# Values estimated by a neural network (not first-principles results)

We ran ML-r2SCAN with HSE06 band edges on a substitutional C impurity at the Se site (C_Se) in K3VSe4 (space group P212121, no. 19) (growth conditions giving the lowest defect formation energy) (remark: further charges may be stable) and found that its formation energy with the Fermi level at midgap is 4.2 eV.
When a missing Sr atom (VSr) in SrZnAl2S5 (space group P21, no. 4) (growth conditions giving the lowest defect formation energy) is calculated with ML-r2SCAN with HSE06 band edges (remark: further charges may be stable), the formation energy with the Fermi level at midgap is 0.4 eV.
When Tm vacancy in Dy2Tm4Ge3Te12 (space group P1) (in the growth that favours it most) is calculated with ML-r2SCAN with HSE06 band edges (remark: further charges may be stable), the formation energy with the Fermi level at midgap is 0.6 eV.
When a substitutional Rb impurity at the S site (RbS) in ZrCu2Si3SeS8 (space group P-1, no. 2) (growth conditions giving the lowest defect formation energy) is calculated with ML-r2SCAN+rVV10 with HSE06 band edges (remark: further charges may be stable), the formation energy with the Fermi level at midgap is 2.7 eV.